Estimated by a model fitted to DFT

We ran ML-r²SCAN+rVV10 on TiSe(10-10) with a HfRu(100) overlayer and found that its work of separation W_sep is 2.82 J m-2.
When Fm-3m LiI(100) on P63/mmc Sc2O2S(0001) is calculated with ML-r²SCAN+rVV10, the work of separation W_sep is 0.33 J m-2.
When TbPO4(100) with a Cu2CdSnTe4(101) overlayer is calculated with ML-r²SCAN+rVV10, the work of separation W_sep is 0.39 J m-2.
When hexagonal CdSe(0001)A with a BaMg2Bi2(0001) overlayer is calculated with ML-r²SCAN+rVV10, the work of separation W_sep is 1.03 J m-2.
When TlBr(100) with a Cu2ZnSnS4(100) overlayer is calculated with ML-r²SCAN+rVV10, the work of separation W_sep is 0.26 J m-2.
We ran ML-r²SCAN+rVV10 on TiN(001) on V2O5(001) (shcherbinaite type) (remark: this method failed a lab check: a work of adhesion's change between two substrates) and found that its work of separation W_sep is 1.27 J m-2.
When ZnWO4(010) with a tetragonal HfO2(100) overlayer is calculated with ML-r²SCAN+rVV10, the work of separation W_sep is 1.17 J m-2.
We ran ML-r²SCAN+rVV10 on rhombohedral LaAlO3(11-20) with a PdCu3(100) overlayer (remark: this method failed a lab check: work of separation) and found that its work of separation W_sep is 1.35 J m-2.
When Cs2ZrCl6(111) with an IrSi(010) overlayer is calculated with ML-r²SCAN+rVV10 (remark: this method failed a lab check: work of separation), the work of separation W_sep is 0.37 J m-2.
We ran ML-r²SCAN+rVV10 on PrHg(110) with a Ti2O(0001) overlayer and found that its work of separation W_sep is 2.69 J m-2.
We ran ML-r²SCAN+rVV10 on TbHg(110) with a LaRh2(100) overlayer and found that its work of separation W_sep is 2.9 J m-2.
We ran ML-r²SCAN+rVV10 on Hf3Al3C5(0001) with a CoGa3(111) overlayer and found that its work of separation W_sep is 2.54 J m-2.
When Zr2Si(001) with a TaNi2(001) overlayer is calculated with ML-r²SCAN+rVV10, the work of separation W_sep is 4.22 J m-2.
When RuTe2(110) with an AuZn(110) overlayer is calculated with ML-r²SCAN+rVV10 (remark: this method failed a lab check: work of separation), the work of separation W_sep is 1.67 J m-2.
We ran ML-r²SCAN+rVV10 on Im-3m Li(110) on Pnma IrGe(011) and found that its work of separation W_sep is 2.58 J m-2.
When Ru(10-10) with a Ga(100) overlayer is calculated with ML-r²SCAN+rVV10, the work of separation W_sep is 3.75 J m-2.
We ran ML-r²SCAN+rVV10 on ScN(100) with a Ba2ZnSb2(010) overlayer and found that its work of separation W_sep is 0.57 J m-2.
We ran ML-r²SCAN+rVV10 on In(001) with a MoSi2(001) overlayer and found that its work of separation W_sep is 1.65 J m-2.
When Bi2Al4O9(001) with a KMgH3(100) overlayer is calculated with ML-r²SCAN+rVV10, the work of separation W_sep is 0.45 J m-2.
When Bi2O2S(110) with a PtCoO2(0001) overlayer is calculated with ML-r²SCAN+rVV10 (remark: this method failed a lab check: work of separation), the work of separation W_sep is 2.4 J m-2.
We ran ML-r²SCAN+rVV10 on La2SiO5(100) with a KLuS2(0001) overlayer and found that its work of separation W_sep is 0.49 J m-2.
When Ca3VN3(010) with a FeNi3(110) overlayer is calculated with ML-r²SCAN+rVV10 (remark: this method failed a lab check: work of separation), the work of separation W_sep is 1.4 J m-2.
We ran ML-r²SCAN+rVV10 on SrF2(110) with a ZrRh3(100) overlayer (remark: this method failed a lab check: work of separation) and found that its work of separation W_sep is 1.08 J m-2.
We ran ML-r²SCAN+rVV10 on YbIn(111) with a V2AlC(0001) overlayer and found that its work of separation W_sep is 3.06 J m-2.
When Ni(001) on ZnF2(100) (rutile structure) is calculated with ML-r²SCAN+rVV10 (remark: this method has passed no lab check, and failed one on pairs that react), the work of separation W_sep is 1.05 J m-2.
When cubic La(111) with a Ti2GaN(0001) overlayer is calculated with ML-r²SCAN+rVV10, the work of separation W_sep is 2.87 J m-2.
We ran ML-r²SCAN+rVV10 on Ta2Si(211) with a MnIr(110) overlayer and found that its work of separation W_sep is 4.59 J m-2.
When P63/mmc NiSb(10-11) on P6/mmm LaGa2(10-11) is calculated with ML-r²SCAN+rVV10, the work of separation W_sep is 2.19 J m-2.
We ran ML-r²SCAN+rVV10 on P63/mmc MnSb(10-11) on R-3m Ti8C5(01-12) and found that its work of separation W_sep is 2.68 J m-2.
When P6/mmm BaAg5(11-21) on Cmcm Nb2B3(010) is calculated with ML-r²SCAN+rVV10, the work of separation W_sep is 2.42 J m-2.
When Fm-3m HfN(100) on Fm-3m RbF(100) is calculated with ML-r²SCAN+rVV10 (remark: this method failed a lab check: work of separation), the work of separation W_sep is 0.64 J m-2.
We ran ML-r²SCAN+rVV10 on LiBr(100) with a PtIn2(111) overlayer (remark: this method failed a lab check: work of separation) and found that its work of separation W_sep is 0.34 J m-2.